We used a machine-learned model to estimate what the named method would give for every value below; these are not calculations or measurements. Some random noise has been added.

Q: What is the ML-r2SCAN interfacial segregation energy for the Ga-on-Si substitution located at the Si(001)/Hf4CuSi4 (relaxed from COD 7213544) boundary (remark: an idealized interface)? A: -0.9 eV.
When an interstitial Hf atom immediately neighbouring the Ru_i defect in Si is treated with ML-HSE06, the pair stabilization energy (energy saved by combining two neutral defects into a neutral complex) is 1.0 eV.
Density functional theory with ML-r2SCAN puts the dopant segregation energy for an extra Nb atom between lattice sites sitting between the CoSi2 film and the Si(111) surface (remark: an idealized interface) at -1.60 eV.
Note that the ML-r2SCAN segregation energy for the Li_i defect at the boundary between Si(001) and a film of Cu2As (relaxed from COD 1527863) (remark: an idealized interface) is -0.9 eV.
For a system consisting of one Zn atom in place of a host Si atom at the boundary between Si(111) and a film of TiN (remark: an idealized interface), the ML-r2SCAN interfacial segregation energy (energy at the preferred interface site, taking the semiconductor interior as zero) is -1.97 eV.
In the ML-HSE06 description of SiO2 (P3221) containing Cu substituting for Si and the V_Si defect as nearest neighbours, the complex binding energy (sum of the two neutral formation energies minus that of the neutral pair) is 2.4 eV.
For the Cl_i defect at the interface of Nb (bcc) on Ge(111) (remark: an idealized interface), we find the ML-r2SCAN segregation energy (energy change on moving the dopant from inside the semiconductor to its most stable interface site) to be -3.4 eV.
The best-site segregation energy for a single N interstitial at an interface site in the YGa6 (relaxed from COD 1523759)/Si(001) stack (remark: an idealized interface), according to ML-r2SCAN, is -2.6 eV.
